Rough figures, taken from calculations and perturbed at random.

Entry for Se in place of Ge or Si at the interface of Si0.5Ge0.5 on Si(111) (1.95×10¹⁴ per cm²) (remark: the alloy is an ordered stand-in): approximate DFT-HSE06 segregation energy (from the interior of Si) = about 0.06 eV.
Turning to Te_Ge or Te_Si at the Si0.75Ge0.25/Si(110) interface (0.6×10¹⁴ per cm²) (remark: the alloy is an ordered stand-in), the approximate DFT-r2SCAN segregation energy (from the interior of Si) amounts to about -0.09 eV.
When Li as an interstitial at the interface of Ge on Si(110) (1.59×10¹⁴ per cm²) is treated with approximate DFT-r2SCAN, the segregation energy (from the interior of Ge) is about -0.04 eV.
Checked the approximate DFT-HSE06 segregation energy (from the interior of Si0.75Ge0.25) for Sb_Ge or Sb_Si at the Si0.75Ge0.25/Si(001) interface (1.69×10¹⁴ per cm²) (remark: the alloy is an ordered stand-in) and got about -0.01 eV.
If you need the segregation energy (from the interior of InP) for zinc substituted for gallium or indium at the interface between In0.5Ga0.5As and the InP(001) substrate (1.43×10¹⁴ per cm²), approximate DFT-HSE06 gives about -0.25 eV.
For reference, the approximate DFT-r2SCAN segregation energy (from the interior of In0.25Ga0.75N) for In0.25Ga0.75N on GaN(0001) with F incorporated interstitially at the interface (0.95×10¹⁴ per cm²) is about -0.05 eV.
The entry for silicon substituted for aluminum or indium at the interface between In0.5Al0.5As and the InP(001) substrate (0.72×10¹⁴ per cm²) records the approximate DFT-r2SCAN segregation energy (from the interior of InP) as about 0.0 eV.
Checked the approximate DFT-r2SCAN segregation energy (from the interior of GaN) for Zn in place of Al or Ga at the interface of Al0.25Ga0.75N on GaN(0001) (2.85×10¹⁴ per cm²) and got about 0.00 eV.
The short answer is that the approximate DFT-r2SCAN segregation energy (from the interior of AlAs) for Zn in place of Al or Ga at the interface of AlAs on GaAs(001) (0.78×10¹⁴ per cm²) is about -0.22 eV.
In the case of B_Ge or B_Si at the Si0.5Ge0.5/Si(111) interface (1.95×10¹⁴ per cm²) (remark: the alloy is an ordered stand-in), the segregation energy (from the interior of Si0.5Ge0.5) from approximate DFT-r2SCAN is 0.1 eV.
In the approximate DFT-r2SCAN description of Mg in place of Ge or Si at the interface of Ge on Si(110) (0.8×10¹⁴ per cm²), the segregation energy (from the interior of Si) is about -0.98 eV.
[approximate DFT-r2SCAN] The segregation energy (from the interior of Si) for Mg in place of Si at the interface of GaP on Si(001) (0.84×10¹⁴ per cm²) is about -1.80 eV.
